At the ML-DFT (r2SCAN) level, Sr2AuPt3Al4 (Cmmm) shows a cell volume per atom of 20 Å³ per atom.
At the ML-r2SCAN+rVV10 level, SrV5 (Cmmm) shows a cell volume per atom of 18 Å³ per atom.
According to ML-r2SCAN+rVV10, ordered Cd0.2Mg0.8Se (R3m) has a cell volume per atom of 26 Å³ per atom.
At the ML-r2SCAN+rVV10 level, In2MgSeS3 (P41) shows a cell volume per atom of 23 Å³ per atom.